Formula; Method; Remark; Static dielectric constant
glassy Sr₀.₇₂Si₀.₂Mg₀.₀₈O₁.₂; ML-r²SCAN; a learned potential made the glass; 12.2
glassy Hf₀.₅₁Al₀.₄₃Zr₀.₀₆O₁.₇₈₅; ML-r²SCAN; a learned potential made the glass; 15.2
amorphous Nb88Ca12 oxynitride with 59% N; ML-r²SCAN; a learned potential made the glass; 30.6
glassy Ta₀.₉₁Y₀.₀₉O₂.₄₁; ML-r²SCAN; a learned potential made the glass; 18.9
glassy Y₀.₄₂Ta₀.₃Si₀.₂₈O₁.₉₄; ML-r²SCAN; a learned potential made the glass; 13.9
glassy AlMgBOxNy (Al:Mg:B = 66:25:9, O:N = 46:54); ML-r²SCAN; a learned potential made the glass; 9.5
amorphous Ge25Sb10Se46Te19; ML-r²SCAN; a learned potential made the glass; 15.3
amorphous Bi66Zr28Hf6 oxide; ML-r²SCAN; a learned potential made the glass; 25.3
glassy Ti₀.₈₇O₀.₀₅H₀.₀₈ (2.380 g/cc); ML-r²SCAN; a learned potential made the glass; 15.9
glassy Si–C–H (35 at.% Si, 34 at.% C and 31 at.% H, 2.502 g/cc); ML-r²SCAN; a learned potential made the glass; 8.7
glassy Ge₀.₁₄Si₀.₂₉Se₀.₁₇S₀.₄; ML-r²SCAN; a learned potential made the glass; 7.38
glassy Ta₀.₄₉Ti₀.₃Al₀.₁₈Nb₀.₀₃O₂.₁₇; ML-r²SCAN; a learned potential made the glass; 18.5